Estimates for ideal, clean interfaces

ZnTe(110) [F-43m] with a SrGa4(112) [I4/mmm] overlayer
functional: ML-r2SCAN+rVV10
remark: this method failed a lab check: work of separation
interface separation energy: 0.7 J m⁻²

SrBi2O4(100) [C2/m] with a Ru2B3(10-10) [P6_3/mmc] overlayer
functional: ML-r2SCAN+rVV10
remark: this method failed a lab check: work of separation
interface separation energy: 0.7 J m⁻²

RuSb2(101) [Pnnm] with a TiSi(210) [Pnma] overlayer
functional: ML-r2SCAN+rVV10
remark: this method failed a lab check: work of separation
interface separation energy: 2.3 J m⁻²

I-42m Zr3GeO8(001) on Pnma NdBO3(101)
functional: ML-r2SCAN+rVV10
interface separation energy: 1.5 J m⁻²

Y3Ge5(001) [Fdd2] with a Ta(110) [Im-3m] overlayer
functional: ML-r2SCAN+rVV10
interface separation energy: 3.3 J m⁻²

ErAs(100) [Fm-3m] with a Pd3Sn(100) [Pm-3m] overlayer
functional: ML-r2SCAN+rVV10
interface separation energy: 2.8 J m⁻²

SiO2(100) [P4_12_12] with a RuIn3(101) [P4_2/mnm] overlayer
functional: ML-r2SCAN+rVV10
interface separation energy: 2.5 J m⁻²